Calculated results with some random noise added

Q: What does approximate HSE06 give for Al(B)–C(N) in h-boron nitride?
A: The binding energy (positive if they attract) (Al_B(0) + C_N(0) → Al_B–C_N(0)) is -0.35 eV.

Q: What does approximate HSE06 give for Ga(Al)–Vac(O) in alpha-alumina (space group R-3c)?
A: The binding energy (positive if they attract) (between neutral defects) is 1.87 eV.

Task: estimate the approximate HSE06 result for Sn(Hf)–Sn(Hf) in m-hafnium oxide.
Answer: transition level below conduction band (0/-2) 1.4 eV

Q: What does approximate HSE06 give for N on C's site next to P on Si's site in 3C-SiC (space group F-43m)?
A: The binding energy (positive if they attract) (N_C(+1) + P_Si(+1) + 2 e⁻ → N_C–P_Si(0)) is -0.24 eV.

Task: estimate the approximate HSE06 result for Mg(Ga) in β-gallium oxide.
Answer: transition level above valence band (0/-1) 0.56 eV

Task: estimate the approximate HSE06 result for Si(As)–Vac(As) in cubic boron arsenide (space group F-43m) (remark: Si_As–v_As(+1) can rearrange into a lower defect; Si_As–v_As(0) can rearrange into a lower defect; at or just beyond a band edge in HSE06).
Answer: transition level above valence band (+1/0) -0.19 eV

Q: What does approximate HSE06 give for P(Si)–P(Si) in zinc-blende SiGe (an ordered alloy) (remark: P_Si–P_Si can rearrange into a lower defect; P_Si(+1) can rearrange into a lower defect)?
A: The binding energy (positive if they attract) (P_Si(+1) + P_Si(+1) + e⁻ → P_Si–P_Si(+1)) is -0.2 eV.

Task: estimate the approximate r²SCAN result for Ca(i) diffusion in rutile germanium dioxide (space group P42/mnm) (2+ charge state).
Answer: migration barrier (along [0 0 1]) 0.06 eV

Q: What does approximate HSE06 give for Mg(i) diffusion in diamond-cubic carbon (space group Fd-3m) (2+ charge state)?
A: The migration barrier (in all three dimensions) is 2.28 eV.

Q: What does approximate HSE06 give for C(O)–W(Hf) in HZO (HfZrO4) (space group Pc) (an ordered alloy)?
A: The binding energy (positive if they attract) (C_O(-2) + W_Hf(+1) → C_O–W_Hf(-1)) is 2.01 eV.

Task: estimate the approximate HSE06 result for C(Si)–H(i) in alpha-quartz silica (space group P3221).
Answer: binding energy (positive if they attract) (Fermi level at mid-gap) 1.2 eV

Q: What does approximate HSE06 give for Cl on O's site next to Sr on Zr's site in monoclinic ZrO2 (space group P21/c)?
A: The binding energy (positive if they attract) (Cl_O(+1) + Sr_Zr(-2) → Cl_O–Sr_Zr(-1)) is 1.2 eV.

Q: What does approximate HSE06 give for Ge(Y) in cubic yttrium oxide (remark: some electrons of Ge_Y(-2) may be the host's own)?
A: The transition level above valence band (-1/-2) is 4.76 eV.

Q: What does approximate HSE06 give for Vac(Al)–Vac(O) in rhombohedral lanthanum aluminate?
A: The transition level above valence band (-1/-2) is 4.31 eV.

Q: What does approximate HSE06 give for P(Si)–Zn(Si) in silicon (Si)?
A: The binding energy (positive if they attract) (between neutral defects) is 1.79 eV.

Task: estimate the approximate HSE06 result for Al(Si)–Vac(O) in zircon-type ZrSiO4.
Answer: binding energy (positive if they attract) (Al_Si(0) + v_O(+2) → Al_Si–v_O(+2)) 0.8 eV